These calculated values have been blurred a little, so none is exact

approximate hybrid DFT (HSE06) run on monoclinic HfO2, Mg_Hf-W_Hf pair finished: binding energy (positive if they attract) (Mg_Hf(-2) + W_Hf(-1) → Mg_Hf–W_Hf(-3)) = -0.81 eV